Machine-learning estimates, not calculations

When a Ti$_{2}$Se(010)/SmSI(0001) junction is calculated with ML-estimated r2SCAN+rVV10 (remark: this method failed a lab check: work of separation), the ideal work of separation is 0.9 J/m^2.